Estimated by a model fitted to DFT

Formula & Case & Functional & Remark & 0/-2 level below the conduction band minimum [eV] \\
\hline
monoclinic HfO2 & nearest-neighbor pair of a K atom at an interstitial site and Na in place of one Hf atom & surrogate HSE06 & shallow levels aren't counted & 4.27 \\